Approximate values from a learned model for real and hypothetical materials (not simulated directly):

When a sulfur interstitial in magnesium gallium sulfide in No. 62 is calculated with ML-HSE (remark: further charges may be stable), the donor level (+1/0) above E$_{v}$ is 0.9 eV.

When a substitutional strontium impurity at the silver site in CdCuAgSiTe$_{4}$ in No. 82 is calculated with ML-HSE (remark: further charges may be stable), the donor level (+1/0) above E$_{v}$ is 1.1 eV.

When a substitutional niobium impurity at the zirconium site in SnZrS$_{3}$ in No. 62 is calculated with ML-DD-RSH-CAM (remark: further charges may be stable), the donor level (+1/0) above E$_{v}$ is 0.8 eV.

When a substitutional fluorine impurity at the tellurium site in Ga$_{2}$TeSe$_{2}$ in No. 109 is calculated with ML-DD-RSH-CAM (remark: further charges may be stable), the donor level (+1/0) above E$_{v}$ is 1.5 eV.

We ran ML-DD-RSH-CAM on a lithium interstitial in Li$_{7}$SbO$_{6}$ in No. 146 (remark: further charges may be stable) and found that its donor level (+1/0) above E$_{v}$ is 6.9 eV.

We ran ML-r²SCAN+rVV10 with HSE06 band edges on a substitutional fluorine impurity at the sulfur site in Sr$_{6}$SeS$_{5}$ in No. 12 (remark: further charges may be stable) and found that its donor level (+1/0) above E$_{v}$ is 3.3 eV.

When a substitutional promethium impurity at the calcium site in calcium magnesium dicarbonate in No. 148 is calculated with ML-HSE (remark: further charges may be stable; 4f levels left out), the donor level (+1/0) above E$_{v}$ is 5.5 eV.

When Zn on S's site in FeAsS in P21/c is calculated with ML-r²SCAN with HSE06 band edges (remark: further charges may be stable), the donor level (+1/0) above E$_{v}$ is 0.6 eV.

We ran ML-HSE on a substitutional tellurium impurity at the oxygen site in MoLu$_{6}$O$_{12}$ in No. 148 (remark: further charges may be stable) and found that its donor level (+1/0) above E$_{v}$ is 2.5 eV.

We ran ML-r²SCAN with HSE06 band edges on an oxygen interstitial in TiZrAs$_{2}$CO$_{11}$ in No. 22 (remark: further charges may be stable) and found that its donor level (+1/0) above E$_{v}$ is 1.7 eV.

We ran ML-r²SCAN with HSE06 band edges on O vacancy in SrAl4Fe3Si2O14 in R-3m (remark: further charges may be stable) and found that its donor level (+1/0) above E$_{v}$ is 1.6 eV.

We ran ML-HSE on a nitrogen interstitial in MoIn$_{2}$N$_{4}$ in No. 227 (remark: further charges may be stable) and found that its donor level (+1/0) above E$_{v}$ is 1.4 eV.

We ran ML-HSE on an oxygen interstitial in cubic zirconium(IV) molybdate in No. 198 (remark: further charges may be stable) and found that its donor level (+1/0) above E$_{v}$ is 2.1 eV.

We ran ML-HSE on a substitutional indium impurity at the cadmium site in CdAg$_{2}$O$_{4}$ in No. 88 (remark: further charges may be stable) and found that its donor level (+1/0) above E$_{v}$ is 2.0 eV.

We ran ML-r²SCAN with HSE06 band edges on a substitutional fluorine impurity at the oxygen site in VTa$_{9}$O$_{25}$ in No. 82 (remark: further charges may be stable) and found that its donor level (+1/0) above E$_{v}$ is 3.2 eV.

We ran ML-r²SCAN with HSE06 band edges on a substitutional sulfur impurity at the phosphorus site in InSiP$_{3}$ in No. 62 (remark: further charges may be stable) and found that its donor level (+1/0) above E$_{v}$ is 0.4 eV.

We ran ML-r²SCAN with HSE06 band edges on a calcium interstitial in calcium tellurate in No. 88 (remark: further charges may be stable) and found that its donor level (+1/0) above E$_{v}$ is 3.2 eV.

We ran ML-HSE on a substitutional oxygen impurity at the phosphorus site in CaSr$_{2}$P$_{2}$ in No. 72 (remark: further charges may be stable) and found that its donor level (+1/0) above E$_{v}$ is 1.2 eV.

When a substitutional fluorine impurity at the oxygen site in UBa$_{3}$O$_{6}$ in No. 14 is calculated with ML-HSE (remark: further charges may be stable), the donor level (+1/0) above E$_{v}$ is 2.5 eV.

When fluorine at a substitutional site in elemental sulfur in No. 152 is calculated with ML-HSE (remark: further charges may be stable), the donor level (+1/0) above E$_{v}$ is 0.4 eV.

We ran ML-r²SCAN with HSE06 band edges on a tin-on-copper antisite defect in SnCdCu$_{2}$Te$_{4}$ in No. 121 (remark: further charges may be stable) and found that its donor level (+1/0) above E$_{v}$ is 0.7 eV.

We ran ML-HSE on interstitial hydrogen in MoY$_{6}$O$_{12}$ in No. 148 (remark: further charges may be stable) and found that its donor level (+1/0) above E$_{v}$ is 2.8 eV.

We ran ML-r²SCAN with HSE06 band edges on a substitutional aluminum impurity at the zinc site in ZnCd$_{3}$S$_{4}$ in No. 215 (remark: further charges may be stable) and found that its donor level (+1/0) above E$_{v}$ is 2.3 eV.

When a substitutional antimony impurity at the tellurium site in Cs$_{2}$Te$_{3}$ in No. 62 is calculated with ML-r²SCAN+rVV10 with HSE06 band edges (remark: further charges may be stable), the donor level (+1/0) above E$_{v}$ is 0.2 eV.

When an yttrium-on-magnesium antisite defect in spinel MgY$_{2}$Se$_{4}$ is calculated with ML-HSE (remark: further charges may be stable), the donor level (+1/0) above E$_{v}$ is 2.1 eV.

We ran ML-DD-RSH-CAM on a substitutional bismuth impurity at the oxygen site in garnet-type In$_{2}$Ca$_{3}$Si$_{3}$O$_{12}$ (remark: further charges may be stable) and found that its donor level (+1/0) above E$_{v}$ is 4.9 eV.

When a chlorine-on-tellurium antisite defect in Bi$_{2}$AgTe$_{3}$Cl in No. 11 is calculated with ML-r²SCAN+rVV10 with HSE06 band edges (remark: further charges may be stable), the donor level (+1/0) above E$_{v}$ is 0.7 eV.

We ran ML-r²SCAN with HSE06 band edges on a substitutional vanadium impurity at the tungsten site in α-W$_{2}$La$_{2}$O$_{9}$ (remark: further charges may be stable) and found that its donor level (+1/0) above E$_{v}$ is 1.2 eV.

We ran ML-r²SCAN with HSE06 band edges on a substitutional titanium impurity at the niobium site in NbCsB$_{2}$O$_{6}$ in No. 15 (remark: further charges may be stable) and found that its donor level (+1/0) above E$_{v}$ is 1.2 eV.

When O vacancy in Mg7ZnSn4O16 in P-1 is calculated with ML-HSE (remark: further charges may be stable), the donor level (+1/0) above E$_{v}$ is 2.7 eV.

When a substitutional lanthanum impurity at the calcium site in HfCa$_{6}$O$_{8}$ in No. 225 is calculated with ML-DD-RSH-CAM (remark: further charges may be stable), the donor level (+1/0) above E$_{v}$ is 6.9 eV.

We ran ML-HSE on interstitial hydrogen in fluorite thorium oxide (remark: further charges may be stable) and found that its donor level (+1/0) above E$_{v}$ is 3.9 eV.